Compound & Symmetry & Method & Spin polarization P at the Fermi energy [%] \\
\hline
YZn4Ga3CoAu4 & No. 65 & ML-r²SCAN & -3 \\
KReI6 & C2/c & ML-r2SCAN+rVV10 & 96 \\